Estimates for ideal, clean interfaces

## hexagonal TiSe (10-10)/rock-salt InTe (100)
ML-r2SCAN+rVV10 results
work of separation: 0.69 J m-2

## P-3m1 Ag2F(10-10) on P4/mmm CoPt(100)
ML-r2SCAN+rVV10 results
work of separation: 2.17 J m-2

## NiAl (110) in contact with bismite-structured Bi2O3 (010)
ML-r2SCAN+rVV10 results
remark: this method failed a lab check: a work of adhesion's change between two substrates
work of separation: 0.87 J m-2

## anti-ThCr2Si2-type Gd2BiO2 (101)/fcc Rh (100)
ML-r2SCAN+rVV10 results
work of separation: 2.48 J m-2

## P4/nmm BiOCl(001) on P-3m1 La2O2S(01-11)
ML-r2SCAN+rVV10 results
work of separation: 0.44 J m-2

## cubic Tm2O3 (110)/cubic ZnS (110)
ML-r2SCAN+rVV10 results
work of separation: 1.31 J m-2

## bcc Mo (110)/tetragonal InGaP2 (100) [zincblende (110)]
ML-r2SCAN+rVV10 results
remark: this method failed a lab check: work of separation
work of separation: 2.96 J m-2

## MAX-phase Ti2AlN (0001)/trigonal TiS2 (0001)
ML-r2SCAN+rVV10 results
remark: this method failed a lab check: work of separation
work of separation: 3.44 J m-2

## Sc (0001) in contact with Sr-ended cubic perovskite-structured SrMoO3 (001)
ML-r2SCAN+rVV10 results
remark: this method has passed no lab check, and failed one on pairs that react
work of separation: 1.86 J m-2

## Cmcm CaSO4(001) on C2/c BiVO4(110)
ML-r2SCAN+rVV10 results
work of separation: 0.51 J m-2

## rhombohedral Bi4Se3 (0001)/trigonal SiO2 (10-10)
ML-r2SCAN+rVV10 results
remark: this method failed a lab check: work of separation
work of separation: 1.07 J m-2

## cubic SrHg (100)/AlB2-type YSi2 (10-11)
ML-r2SCAN+rVV10 results
work of separation: 1.49 J m-2

## hexagonal Nb3S4 (10-10)/fcc Ag (110)
ML-r2SCAN+rVV10 results
work of separation: 1.41 J m-2

## cubic Y2Ti2O7 (100)/SiO2 (001) [P4_12_12]
ML-r2SCAN+rVV10 results
work of separation: 2.36 J m-2

## β-YSF (10-10)/cubic BaZrO3 (100)
ML-r2SCAN+rVV10 results
work of separation: 0.65 J m-2

## Pm-3m FeNi3(110) on I23 Bi12SiO20(110)
ML-r2SCAN+rVV10 results
remark: this method failed a lab check: work of separation
work of separation: 1.52 J m-2